Thanks — so KNbTe2 has an ML-estimated fundamental band gap of 0.91 electronvolts, right?
Thanks — so AlB6 has an ML-estimated electron work function of 4.36 eV, right?
Thanks — so monoclinic NaLa(SiO3)2 (C2/c) has an ML-estimated refractive index of 1.65, right?
Thanks — so Cl0.8Te0.2CSPBr0.04 has an ML-estimated fundamental band gap of 2.39 electronvolts, right?
Thanks — so KEuSiO4 has an ML-estimated fundamental band gap of 2.39 electronvolts, right?
Thanks — so Ba6TlV3O6F16 has an ML-estimated highest optical mode frequency of 908 cm-1, right?
Thanks — so Mg0.03Cd2.97Te2MoO10 has an ML-estimated fundamental band gap of 3.44 electronvolts, right?
Thanks — so ErAs2S4 has an ML-estimated room-temperature thermal conductivity of 1.4 W/(m K), right?